Q: What does ML-r²SCAN+rVV10 with HSE06 band edges give for the cubic SiGe(110)/tetragonal CuInSe<sub>2</sub>(101) heterointerface?
A: The hole barrier from SiGe into CuInSe<sub>2</sub> is 0.53 eV.

Task: estimate the ML-r²SCAN result for C<sub>9</sub>H<sub>13</sub>NO<sub>2</sub>S(11-1) surface (space group P2<sub>1</sub>).
Answer: E<sub>surf</sub> 0.07 J/m²

Q: What does ML-HSE06 with spin–orbit coupling give for In<sub>0.125</sub>Ga<sub>0.875</sub>As<sub>0.1875</sub>Sb<sub>0.8125</sub>/Hg<sub>0.1875</sub>Zn<sub>0.8125</sub>Te (substrate: In<sub>0.1875</sub>Ga<sub>0.8125</sub>As(001)) (remark: this method failed a lab check)?
A: The hole barrier from In<sub>0.125</sub>Ga<sub>0.875</sub>As<sub>0.1875</sub>Sb<sub>0.8125</sub> into Hg<sub>0.1875</sub>Zn<sub>0.8125</sub>Te is 0.50 eV.

Q: What does ML-r²SCAN+rVV10 give for a-Ge<sub>29.5</sub>Si<sub>2.7</sub>Ca<sub>1.7</sub>O<sub>66.1</sub> (remark: a learned potential made the glass)?
A: The energy of formation ΔE<sub>f</sub> is -1.87 eV atom⁻¹.

Task: estimate the ML-r²SCAN result for Ti<sub>3</sub>O (space group Pmma).
Answer: estimated VBM–CBM gap 0.00 eV

Q: What does ML-r²SCAN give for amorphous cobalt-iron-zirconium-boron alloy (32 at.% Co, 29 at.% Fe, 13 at.% Zr and 26 at.% B) (remark: a learned potential made the glass)?
A: The mass density is 7.43 g/cm^3.

Task: estimate the ML-r²SCAN+rVV10 result for RbVTeSe<sub>2</sub>S<sub>2</sub> (space group P-1).
Answer: r2SCAN-BTE orientationally averaged lattice thermal conductivity at room temperature in the isotopically pure limit 0.63 W/(m K)

Q: What does ML-r²SCAN give for K<sub>5</sub>SrAl<sub>3</sub>H<sub>16</sub> (space group P1)?
A: The hole mass is 3.4 m0.